{"formula": "Na₂CuP₂O₇", "sg": "C2/m, no. 12", "xc": "ML-r²SCAN+U and HSE06", "ε_∞": 2.45}
{"formula": "LiAlSn2Te6", "sg": "Cc", "xc": "ML-HSEsol", "ε_∞": 7.92}
{"formula": "Cr4Mn5SeO18", "sg": "P1", "xc": "ML-HSE06, on the structure from r²SCAN+U", "ε_∞": 5.91}
{"formula": "CuGaO₂AsP₃", "sg": "P1, no. 1", "xc": "ML-r²SCANh", "ε_∞": 6.79}
{"formula": "Ba5SeO4", "sg": "C2/m", "xc": "ML-HSE06 hybrid DFT", "ε_∞": 4.06}
{"formula": "Rb₂Be₂Zn₂Se₅", "sg": "Pm, no. 6", "xc": "ML-r2SCAN meta-GGA", "ε_∞": 4.66}
{"formula": "Rb6Sn7Hg3Te12S5", "sg": "Cmc21", "xc": "ML-r2SCAN meta-GGA", "electronic dielectric permittivity ε_el (r2SCAN meta-GGA)": 7.42}
{"formula": "Bi₈TiF₆", "sg": "Pmmn, no. 59", "xc": "ML-r2SCAN meta-GGA", "ε_∞": 10.8}
{"formula": "CaCdCo₄Sn₄O₁₂", "sg": "Pmm2, no. 25", "xc": "ML-HSE06 hybrid DFT", "ε_∞": 5.15}
{"formula": "Na₄Zr₃O₈", "sg": "P4₁32, no. 213", "xc": "ML-r2SCAN meta-GGA", "ε_∞": 3.36}
{"formula": "Sn2(PO4)Cl", "sg": "Cmcm", "xc": "ML-r²SCAN and r²SCAN+rVV10", "ε_∞": 4.15}
{"formula": "Pb₂HfSiO₆", "sg": "R3m, no. 160", "xc": "ML-r2SCAN meta-GGA", "electronic dielectric permittivity ε_el (r2SCAN meta-GGA)": 5.44}
{"formula": "LiLaF₄", "sg": "I4₁/a, no. 88", "xc": "ML-r²SCAN and HSE06", "ε_∞": 2.26}
{"formula": "CsBa₂SnO₄Cl", "sg": "I4/mcm, no. 140", "xc": "ML-HSE06 hybrid DFT", "ε_∞": 3.28}
{"formula": "KCo2Cr3S8", "sg": "C2/m", "xc": "ML-r²SCANh", "ε_∞": 8.7}
{"formula": "CdSe", "sg": "P6₃mc, no. 186", "xc": "ML-HSEsol", "ε_∞": 5.98}
{"formula": "Mg5Se4O", "sg": "I-4m2", "xc": "ML-r2SCAN meta-GGA", "electronic dielectric permittivity ε_el (r2SCAN meta-GGA)": 4.19}
{"formula": "Mg2Zn6Cu21P3S26", "sg": "P213", "xc": "ML-r²SCAN and r²SCAN+rVV10", "ε_∞": 8.3}
{"formula": "HfNb₂O₇", "sg": "Pa3̄, no. 205", "xc": "ML-r2SCAN meta-GGA", "ε_∞": 3.34}
{"formula": "Sr(SeCN)2", "sg": "C2/c", "xc": "ML-r2SCAN meta-GGA", "ε_∞": 3.51}
{"formula": "CaCuGe₂O₆", "sg": "C2/c, no. 15", "xc": "ML-HSE06 hybrid DFT", "ε_∞": 3.38}
{"formula": "BaAgSb", "sg": "P63/mmc", "xc": "ML-HSE06 hybrid DFT", "ε_∞": 11.6}
{"formula": "Li₂MnSnSe₄", "sg": "Pc, no. 7", "xc": "ML-PBEsol+U, on the structure from r²SCAN", "ε_∞": 5.69}
{"formula": "AgRhW2O8", "sg": "C2/m", "xc": "ML-HSE06 hybrid DFT", "ε_∞": 4.91}